Estimated by a model fitted to DFT

formula & functional & work per unit area to separate the interface into two free surfaces [J/m2] \\
\hline
Fm-3m HfC(100) on P4/mmm CoPt(001) & estimated r²SCAN+rVV10 & 3.24 \\
I4/mcm Hf2Ge(211) on R-3c Ni3C(01-12) & estimated r²SCAN+rVV10 & 4.21 \\
Fm-3m Au(111) on Cmcm VB(010) & estimated r²SCAN+rVV10 & 3.58 \\
P42/mmc PtS(101) on Fm-3m PbS(110) & estimated r²SCAN+rVV10 & 0.76 \\